CoSb2O3Br2 homobilayer; ML-r2SCAN+rVV10 (remark: this method failed a lab check); work of separation W_sep 0.251 J/m^2
CrAgAs2Ge6 homobilayer; ML-r2SCAN+rVV10 (remark: this method failed a lab check); work of separation W_sep 0.381 J/m^2
BiCl3 homobilayer; ML-r2SCAN+rVV10 (remark: this method failed a lab check); work of separation W_sep 0.192 J/m^2
CdPb2O2Cl2 homobilayer; ML-r2SCAN+rVV10 (remark: this method failed a lab check); work of separation W_sep 0.358 J/m^2
TaNiTe2 homobilayer; ML-r2SCAN+rVV10 (remark: this method failed a lab check); work of separation W_sep 0.372 J/m^2
MnBi2Se4 homobilayer; ML-r2SCAN+rVV10 (remark: this method failed a lab check); work of separation W_sep 0.296 J/m^2
SnPHO3 homobilayer; ML-r2SCAN+rVV10 (remark: this method failed a lab check); work of separation W_sep 0.320 J/m^2
FeI2 homobilayer; ML-r2SCAN+rVV10 (remark: this method failed a lab check); work of separation W_sep 0.216 J/m^2
bilayer SiSb2S4; ML-r2SCAN+rVV10 (remark: this method failed a lab check); work of separation W_sep 0.282 J/m^2
CdAl2S4 homobilayer; ML-r2SCAN+rVV10 (remark: this method failed a lab check); work of separation W_sep 0.307 J/m^2
ZrTiS4 homobilayer; ML-r2SCAN+rVV10 (remark: this method failed a lab check); work of separation W_sep 0.296 J/m^2
bilayer InGaS3; ML-r2SCAN+rVV10 (remark: this method failed a lab check); work of separation W_sep 0.259 J/m^2